Surrogate-model predictions

| Compound | Space group | Case | Theory | Result |
|---|---|---|---|---|
| α-quartz SiO2 | - | Sr_Si-Li_Si associate | ML-estimated HSE06 | binding energy (positive if they attract) (Li_Si(-3) + Sr_Si(-2) → Li_Si–Sr_Si(-5)) -2.34 eV |
| 4H-SiC | P63mc | Ag on Si's site next to S on Si's site | surrogate HSE06 | binding energy (positive if they attract) (Ag_Si(-1) + S_Si(+2) → Ag_Si–S_Si(+1)) 1.44 eV |
| m-HfO2 | - | Na_Hf-Mg_Hf associate | ML-estimated HSE06 | binding energy (positive if they attract) (Mg_Hf(0) + Na_Hf(-1) → Mg_Hf–Na_Hf(-1)) 1.17 eV |
| monoclinic ZrO2 | - | Mn_i-Ge_Zr associate | estimated HSE06 | binding energy (positive if they attract) (Fermi level at the host's own trapped hole's level) 0.41 eV |
| Ge | - | N_i-K_i associate | ML-predicted HSE06 | binding energy (positive if they attract) (K_i(+1) + N_i(+1) → K_i–N_i(+2)) 0.31 eV |
| cubic BAs | - | Ga_B-Be_B associate | surrogate HSE06 | binding energy (positive if they attract) (Fermi level at the conduction band's bottom) -0.03 eV |
| GaAs | - | interstitial vanadium next to a silicon-on-arsenic substitution | ML-estimated HSE06 | binding energy (positive if they attract) (Fermi level at the conduction band's bottom) 0.39 eV |
| 2H-WS2 | P6_3/mmc | P_S-Ga_W associate | ML-estimated HSE06 | binding energy (positive if they attract) (Ga_W(-1) + P_S(0) → Ga_W–P_S(-1)) 0.42 eV |
| C | Fd-3m | Mn_i-S_C associate | ML-predicted HSE06 | binding energy (positive if they attract) (S_C(+1) + Mn_i(+1) → S_C–Mn_i(+2)) 0.17 eV |
| BN | F-43m | O_i-K_B associate | ML-estimated HSE06 | binding energy (positive if they attract) (K_B(-1) + O_i(0) → K_B–O_i(-1)) 1.61 eV |
| beta-Ga2O3 | - | Li_i-Li_i associate | ML-HSE06 | binding energy (positive if they attract) (between neutral defects) -0.19 eV |
| GaN | - | Y_Ga-Ti_Ga associate | estimated HSE06 | binding energy (positive if they attract) (Ti_Ga(+1) + Y_Ga(0) → Ti_Ga–Y_Ga(+1)) 0.17 eV |
| α-Al2O3 | R-3c | Li on Al's site next to a vacancy of Al | ML-predicted HSE06 | binding energy (positive if they attract) (Li_Al(-2) + v_Al(0) → Li_Al–v_Al(-2)) 0.65 eV |
| rutile GeO2 | P42/mnm | P on O's site next to Y on Ge's site | estimated HSE06 | binding energy (positive if they attract) (P_O(-1) + Y_Ge(-1) → P_O–Y_Ge(-2)) -0.73 eV |
| Si | - | H_i-Cl_i associate | estimated HSE06 | binding energy (positive if they attract) (Cl_i(+1) + H_i(-1) → Cl_i–H_i(0)) 1.72 eV |
| ordered Hf0.5Zr0.5O2 | Pc | La_Zr-In_Hf associate, atomically ordered alloy | surrogate HSE06 | binding energy (positive if they attract) (In_Hf(+1) + La_Zr(+1) → In_Hf–La_Zr(+2)) 0.9 eV |
| Cu2O | Pn-3m | Mn_i-Si_O associate | ML-HSE06 | binding energy (positive if they attract) (Fermi level at the conduction band's bottom) 0.43 eV |
| GaP | - | Ni_i-Be_i associate | surrogate HSE06 | binding energy (positive if they attract) (between neutral defects) 0.48 eV |
| anatase TiO2 | - | P_O-B_Ti associate | surrogate HSE06 | binding energy (positive if they attract) (B_Ti(-1) + P_O(+5) → B_Ti–P_O(+4)) 2.84 eV |
| 2H-MoS2 | P63/mmc | Ba on Mo's site next to Ta on Mo's site | ML-HSE06 | binding energy (positive if they attract) (Ba_Mo(-2) + Ta_Mo(-1) → Ba_Mo–Ta_Mo(-3)) -0.84 eV |
| wurtzite AlN | P63mc | Y on Al's site next to interstitial C | ML-estimated HSE06 | binding energy (positive if they attract) (Fermi level at mid-gap) 0.54 eV |
| bixbyite In2O3 | Ia-3 | Hf on In's site next to Sb on In's site | ML-estimated HSE06 | binding energy (positive if they attract) (Fermi level at the host's own trapped hole's level) -0.63 eV |
| hexagonal La2O3 | P-3m1 | Si on O's site next to interstitial Li | ML-predicted HSE06 | binding energy (positive if they attract) (Si_O(-2) + Li_i(-1) → Si_O–Li_i(-3)) 0.35 eV |
| HfSiO4 | I4_1/amd | P_Si-Cd_Hf associate | ML-predicted HSE06 | binding energy (positive if they attract) (Cd_Hf(-2) + P_Si(-1) → Cd_Hf–P_Si(-3)) -0.11 eV |
| InGaZnO4 | P2/m | Cd on In's site next to interstitial Li, an ordered alloy | surrogate HSE06 | binding energy (positive if they attract) (between neutral defects) 2.97 eV |
| zinc-blende ZnS | F-43m | Ga on Zn's site next to Na on Zn's site | ML-estimated HSE06 | binding energy (positive if they attract) (Ga_Zn(+1) + Na_Zn(-1) → Ga_Zn–Na_Zn(0)) 0.54 eV |
| AlAs | - | Sn_Al-Nb_Al associate | ML-estimated HSE06 | binding energy (positive if they attract) (between neutral defects) 0.39 eV |
| ZnO | - | Li_i-Be_Zn associate | ML-estimated HSE06 | binding energy (positive if they attract) (Be_Zn(0) + Li_i(+1) → Be_Zn–Li_i(+1)) 0.21 eV |